Estimates, from a fitted model

# ML-estimated melting point T_m [K]; ML-estimated highest optical mode frequency [wavenumbers]; ML-estimated hardness [GPa]; ML-estimated thermal conductivity [W m⁻¹ K⁻¹]; ML-estimated coefficient of thermal expansion [10⁻⁶/K]
Fe2O: 1463, 490, 5.5, 11, 13.1
LiIn$_{7}$Se$_{9}$S$_{2}$: 1171, 365, 1.78, 1.7, 11.3
Cs$_{3}$Y$_{3}$Hg$_{3}$Pb$_{2}$S$_{11}$: 1245, 320, 1.50, 0.49, 16.0
Ho$_{26}$Sn$_{9}$Ru$_{8}$: 1521, 203, 4.25, 2.3, 11.1
PSiF$_{7}$: 233, 1030, 1.79, 2.0, 31.3
B$_{2}$I: 1249, 1444, 6.3, 19, 15.3
LaRhGa: 1434, 212, 4.51, 10, 12.9
Ce$_{2}$Re$_{3}$B$_{5}$: 2278, 747, 17.8, 9, 5.8